Surrogate-model predictions

With ML-predicted DFT-HSE06, we obtain for the As_Te-Ag_Cd associate in cubic CdTe a binding energy of the complex for Ag_Cd^1- + As_Te^1+ -> (Ag_Cd–As_Te)^0 (positive if bound) of 0.57 eV.
With surrogate DFT-HSE06, we obtain for the Pt_C-P_C associate in diamond (C) a binding energy of the complex for P_C^1+ + Pt_C^1- -> (P_C–Pt_C)^0 (positive if bound) of 1.34 eV.
With estimated DFT-HSE06, we obtain for the Ti_Hf-Ta_Hf associate in ferroelectric orthorhombic HfO2 a binding energy of the complex for neutral pair from neutral constituents (positive if bound) of 1.26 eV.
Calculations on the Pd_C-C_Si associate in 4H-SiC with ML-DFT-HSE06 yield a binding energy of the complex for C_Si^0 + Pd_C^0 -> (C_Si–Pd_C)^0 (positive if bound) of 2.28 eV.
With estimated DFT-HSE06, we obtain for the vanadium interstitial next to a substitutional sulfur impurity in c-Si a binding energy of the complex for S_Si^1+ + vanadium_i^1+ -> (S_Si–vanadium_i)^2+ (positive if bound) of 0.74 eV.
Calculations on In on Si's site next to a vacancy of N in beta-Si3N4 (space group P63/m) with ML-estimated DFT-HSE06 yield a binding energy of the complex for Fermi energy at mid-gap (positive if bound) of 2.32 eV.
Calculations on the V_O-C_O associate in cubic Y2O3 with ML-predicted DFT-HSE06 yield a binding energy of the complex for C_O^2+ + V_O^2+ -> (C_O–V_O)^4+ (positive if bound) of -0.17 eV.
With ML-predicted DFT-HSE06, we obtain for the F_i-V_Al associate in zincblende AlAs a binding energy of the complex for V_Al^0 + F_i^1- -> (V_Al–F_i)^1- (positive if bound) of 1.1 eV.
Calculations on Cl on O's site next to interstitial N in Cu2O (space group Pn-3m) with estimated DFT-HSE06 yield a binding energy of the complex for Fermi energy at the valence band edge (positive if bound) of -0.65 eV.
With ML-DFT-HSE06, we obtain for the Re_Zr-C_O associate in HfZrO4 (space group Pc) (alloy with ordered site occupancy) a binding energy of the complex for neutral pair from neutral constituents (positive if bound) of 2.75 eV.
Calculations on the Li_i-Ca_Al associate in α-Al2O3 with ML-predicted DFT-HSE06 yield a binding energy of the complex for neutral pair from neutral constituents (positive if bound) of 7.66 eV.
With ML-predicted DFT-HSE06, we obtain for the Sn_Ge-Si_Ge associate in diamond-cubic Ge (space group Fd-3m) a binding energy of the complex for neutral pair from neutral constituents (positive if bound) of 0.01 eV.
With ML-DFT-HSE06, we obtain for the Sc_Mg-P_O associate in periclase (MgO) a binding energy of the complex for neutral pair from neutral constituents (positive if bound) of 4.25 eV.
Calculations on Ta on Sn's site next to interstitial Li in α-SnO (space group P4/nmm) with estimated DFT-HSE06 yield a binding energy of the complex for Ta_Sn^1+ + Li_i^1+ -> (Ta_Sn–Li_i)^2+ (positive if bound) of -0.18 eV.
Calculations on the vanadium interstitial next to a silicon atom occupying a calcium lattice site in α-CaF2 with ML-DFT-HSE06 yield a binding energy of the complex for neutral pair from neutral constituents (positive if bound) of 2.13 eV.
Calculations on the Co_i-Ge_Ga associate in zincblende GaP with ML-predicted DFT-HSE06 yield a binding energy of the complex for Ge_Ga^1+ + Co_i^1+ -> (Ge_Ga–Co_i)^2+ (positive if bound) of -0.42 eV.